These calculated values have been blurred a little, so none is exact

At the approximate HSE06 level, Fe migration by the interstitial mechanism in TiO2 [P42/mnm] (rutile, charge +3, unpaired electrons: 3) (remark: The test that the top is a first-order saddle didn't settle; If the spin changes on the way, to 5 unpaired electrons, the barrier in r2SCAN could be as low as 0.20 eV; In HSE06 the form with 5 unpaired electrons is 0.30 eV lower, and its own barrier is 0.24 eV) shows an E_m along [0 0 1] of 0.42 eV.